# Learned estimates of DFT results (not calculations)

formula & symmetry & functional & magnetization M [Bohr magnetons per atom] \\
\hline
Zr7PdO16 & P1 & ML-r2SCAN & 0.00 \\